Predictions of a model fitted to DFT for materials that may not exist (not simulated directly).

monoclinic Li₅Ag₃Hf₄O₁₂ [C2/m, no. 12] by ML-HSE06 hybrid DFT (remark: without LO-TO splitting) → highest Γ-point phonon frequency 756 1/cm
melt-quenched amorphous Si₂₄.₇K₉.₅Al₉.₁O₃₄.₆N₂₂.₁ by ML-r2SCAN+rVV10 (remark: a learned potential made the glass) → Young's modulus 95 GPa
Cmcm Hf3AlN(021) on F-43m InP(111)B by ML-r2SCAN+rVV10 with HSE06 band edges (remark: this method failed a lab check) → n-type Schottky barrier height 0.4 eV
Au5Ge2As3 [P1], (111) surface by ML-r2SCAN meta-GGA → specific surface energy 0.5 J m-2